Estimates, from a fitted model

For each compound: ML-estimated θ_D [K]; ML-estimated Young's modulus [GPa]; ML-estimated mean atomic volume [Å³]
Nb3Pt2Y is 269 161 18.59
NaTl0.36Cu0.04Te2 is 138 22.3 32.6
CdGeY is 301 118 22.1
LaMgO4Sr is 450 164 13.93
As3IrY10 is 266 94 26.3
KLuMo2Se8 is 153 27.0 27.7
Sr2CuTe0.92W0.08O6 is 391 140 12.47
GaIrZr is 273 158 16.99
LaOs4Si12 is 495 268 15.00
V0.87Ga0.13 is 452 171 13.86
Zr0.66Ti0.34N0.98 is 633 403 11.30
Al5As is 400 97 18.91
NiMg0.01Al0.99 is 488 191 11.96
PtRb3Si4 is 213 36.4 29.9
Ga4SmZn2 is 330 119 18.50
SrGa0.14Mn0.86Ge is 266 77 24.0
GeRu2 is 360 232 13.87
Cu4SiYb is 298 134 14.19
O2Sr2Ta2W3 is 279 207 17.25
CoBi2S4 is 202 50 22.8
Ba2MgOsN6 (Fm-3m) is 327 125 14.60
Ir0.186Ni0.744Te2 is 215 72 23.1
NiSn2 is 243 99 19.43
P2SnTi is 356 121 18.74